orthorhombic V2Pt3Se8 in Pbam, #55, C_Se by ML-r2SCAN with HSE06 band edges (remark: further charges may be stable) => transition level below conduction band (0/-1) 0.40 eV
orthorhombic Sr3Sc2InGa3Se12 in Cmcm, #63, V_Sr by ML-DD-RSH-CAM (remark: further charges may be stable) => transition level below conduction band (0/-1) 1.64 eV
monoclinic SrBi2B4O10 in P21/c, #14, Cl_O by ML-HSE06 hybrid DFT (remark: further charges may be stable) => transition level below conduction band (0/-1) 0.66 eV
orthorhombic GeSe in Pnma, #62, N_Se by ML-r2SCAN+rVV10 with HSE06 band edges (remark: further charges may be stable) => transition level below conduction band (0/-1) 1.20 eV
monoclinic Ca3P14 in P21/c, #14, O_P by ML-r2SCAN+rVV10 with HSE06 band edges (remark: further charges may be stable) => transition level below conduction band (0/-1) 0.92 eV
beta-TeO3, Sb_Te by ML-r2SCAN with HSE06 band edges (remark: further charges may be stable) => transition level below conduction band (0/-1) 2.00 eV
BP in F-43m, interstitial B by ML-HSE06 hybrid DFT (remark: further charges may be stable) => transition level below conduction band (0/-1) 0.19 eV
tetragonal NaAlH4 in P42/nmc, #137, Mg_Al by ML-r2SCAN with HSE06 band edges (remark: further charges may be stable) => transition level below conduction band (0/-1) 3.72 eV
orthorhombic Sr3ScAlN4 in Pnna, #52, Sc_Al by ML-DD-RSH-CAM (remark: further charges may be stable) => transition level below conduction band (0/-1) 0.01 eV
orthorhombic PdF4 in Fdd2, #43, S_F by ML-r2SCAN with HSE06 band edges (remark: further charges may be stable) => transition level below conduction band (0/-1) 0.20 eV
monoclinic RhSnS in P21/c, #14, N_S by ML-r2SCAN with HSE06 band edges (remark: further charges may be stable) => transition level below conduction band (0/-1) 0.40 eV
rhombohedral AuCl3 in R-3c, #167, Cl_i by ML-HSE06 hybrid DFT (remark: further charges may be stable) => transition level below conduction band (0/-1) 0.39 eV